ML-r2SCAN meta-GGA gives Ba10Zn4B6S9O14 in I-4m2, no. 119 (300 K) a cutoff frequency for 90% of the phonon heat transport of 113 cm⁻¹.